silicon-sulfur glass (16 at.% Si and 84 at.% S) by ML-r2SCAN with HSE06's shift (remark: a learned potential made the glass; this method failed a lab check) -> estimated optical gap E_opt from Tauc extrapolation 2.63 eV